# Predictions of a model fitted to DFT for materials that may not exist

niobium diboride/O-terminated diamond(110) stack by ML-DFT-r2SCAN => interface energy per unit area -1.73 J m⁻²
Cs2SeCl6 [Fm-3m] by ML-DFT-HSE06 => estimated bandgap energy 3.35 eV